Estimated by a model fitted to DFT

| formula | space group | case | method | result |
|---|---|---|---|---|
| monoclinic HfO2 | P21/c | carbon at an oxygen site next to tungsten substituting for hafnium | ML-estimated HSE06 | binding energy (positive if they attract) (Fermi level at the conduction band's bottom) -0.35 eV |
| 4H-SiC | - | Te substituting for Si paired with a missing C atom | ML-HSE06 | charge-conserving binding energy for Te_Si(0) + v_C(-1) → Te_Si–v_C(-1) 4.21 eV |